ML estimates for possibly hypothetical materials

an Al6Ge5 (11-20) (R-3c)/SiO2 (10-11) (P3221) stack, coincidence cell 2 was studied in ML-r2SCAN+rVV10 with HSE06 band edges, where its valence band offset Ev(Al6Ge5) − Ev(SiO2) equals 4.7 eV.

a ThO2 (111) (Fm-3m)/LaOBr (001) (P4/nmm) stack was studied in ML-r2SCAN+rVV10 with HSE06 band edges, where its valence band offset Ev(ThO2) − Ev(LaOBr) equals 1.0 eV.

a ZnWO4 (010) (P2/c)/Ca3Ti2O7 (100) (Cmc21) stack was studied in ML-r2SCAN+rVV10 with HSE06 band edges, where its valence band offset Ev(ZnWO4) − Ev(Ca3Ti2O7) equals -0.7 eV.

Within ML-r2SCAN+rVV10 with HSE06 band edges, P-3m1 MgBr2(0001) on F-43m Li2AgSb(100), fit 3 is found to have a valence band offset Ev(MgBr2) − Ev(Li2AgSb) of -5.5 eV.

Within ML-r2SCAN+rVV10 with HSE06 band edges, an AlGaAs2 (100) (P-4m2) [zincblende (110)]/InGaO3 (0001) (P63/mmc) stack is found to have a valence band offset Ev(AlGaAs2) − Ev(InGaO3) of 3.2 eV.

a NaInSe2 (10-14) (R-3m)/SiGe (110) (F-43m) stack was studied in ML-r2SCAN+rVV10 with HSE06 band edges, where its valence band offset Ev(NaInSe2) − Ev(SiGe) equals -1.7 eV.

Within ML-r2SCAN+rVV10 with HSE06 band edges, a HfO2 (010) (Pbca)/CaIn2P2 (10-10) (P63/mmc) stack is found to have a valence band offset Ev(HfO2) − Ev(CaIn2P2) of -5.0 eV.

Within ML-r2SCAN+rVV10 with HSE06 band edges, Cmcm Ta3N5(001) on P42/mnm MgF2(101), fit 2 is found to have a valence band offset Ev(Ta3N5) − Ev(MgF2) of 5.0 eV.

Within ML-r2SCAN+rVV10 with HSE06 band edges, a BaAl2O4 (0001) (P6322)/CuGaSe2 (110) (I-42d) stack is found to have a valence band offset Ev(BaAl2O4) − Ev(CuGaSe2) of -2.8 eV.

Within ML-r2SCAN+rVV10 with HSE06 band edges, P-3m1 Hf2N2S(01-11) on R-3m GeSb2Te4(0001) is found to have a valence band offset Ev(Hf2N2S) − Ev(GeSb2Te4) of -0.6 eV.

Within ML-r2SCAN+rVV10 with HSE06 band edges, a NdAlO3 (11-20) (R-3c)/Rb2PtCl6 (110) (Fm-3m) stack (remark: 4f levels left out) is found to have a valence band offset Ev(NdAlO3) − Ev(Rb2PtCl6) of 0.6 eV.

Within ML-r2SCAN+rVV10 with HSE06 band edges, a GeTe (111) (Fm-3m)/Rb2PbCl6 (111) (Fm-3m) stack is found to have a valence band offset Ev(GeTe) − Ev(Rb2PbCl6) of 2.3 eV.

Within ML-r2SCAN+rVV10 with HSE06 band edges, a ZnTe (110) (F-43m)/BeSiN2 (010) (Pna21) stack is found to have a valence band offset Ev(ZnTe) − Ev(BeSiN2) of 2.1 eV.

a KPrO2 (10-14) (R-3m)/ZnS (110) (F-43m) stack was studied in ML-r2SCAN+rVV10 with HSE06 band edges (remark: 4f levels left out), where its valence band offset Ev(KPrO2) − Ev(ZnS) equals -0.4 eV.

Within ML-r2SCAN+rVV10 with HSE06 band edges, Cmce BaSiN2(010) on F-43m GaAs(110) is found to have a valence band offset Ev(BaSiN2) − Ev(GaAs) of 0.7 eV.

Within ML-r2SCAN+rVV10 with HSE06 band edges, a Bi2Se3O10 (11-1) (C2/c)/InGaSb2 (100) (P-4m2) [zincblende (110)] stack is found to have a valence band offset Ev(Bi2Se3O10) − Ev(InGaSb2) of -3.5 eV.

Within ML-r2SCAN+rVV10 with HSE06 band edges, a SrSe (100) (Fm-3m)/MgSe (100) (Fm-3m) stack, coincidence cell 2 is found to have a valence band offset Ev(SrSe) − Ev(MgSe) of -0.1 eV.

Within ML-r2SCAN+rVV10 with HSE06 band edges, P-4m2 InGaP2(001) [zincblende (100)] on P42/nmc ZrO2(001) is found to have a valence band offset Ev(InGaP2) − Ev(ZrO2) of 4.1 eV.

P43212 SiO2(100) on P63/mmc BaAgSb(10-10), fit 2 was studied in ML-r2SCAN+rVV10 with HSE06 band edges, where its valence band offset Ev(SiO2) − Ev(BaAgSb) equals -4.9 eV.

Within ML-r2SCAN+rVV10 with HSE06 band edges, a ZnSnSb2 (100) (I-42d)/LuNiSb (100) (F-43m) stack is found to have a valence band offset Ev(ZnSnSb2) − Ev(LuNiSb) of 0.0 eV.

Within ML-r2SCAN+rVV10 with HSE06 band edges, an As2S3 (010) (P21/c)/TaRuSb (110) (F-43m) stack is found to have a valence band offset Ev(As2S3) − Ev(TaRuSb) of -0.8 eV.

a ZnSnP2 (110) (I-42d)/BaSrTi2O6 (100) (I4mm) [perovskite (110)] stack was studied in ML-r2SCAN+rVV10 with HSE06 band edges, where its valence band offset Ev(ZnSnP2) − Ev(BaSrTi2O6) equals 3.0 eV.

a Ge2ON2 (100) (Cmc21)/CsPbF3 (100) (Pm-3m) stack was studied in ML-r2SCAN+rVV10 with HSE06 band edges, where its valence band offset Ev(Ge2ON2) − Ev(CsPbF3) equals -2.8 eV.

a MgBe2N2 (0001) (P-3m1)/Ag3PS4 (110) (Pmn21) stack was studied in ML-r2SCAN+rVV10 with HSE06 band edges, where its valence band offset Ev(MgBe2N2) − Ev(Ag3PS4) equals 0.1 eV.